These calculated values have been blurred a little, so none is exact

approximate HSE06 predicts that Si on Hf's site in monoclinic HfO2 has a 0/-1 ionization level above the VBM of 4.71 eV.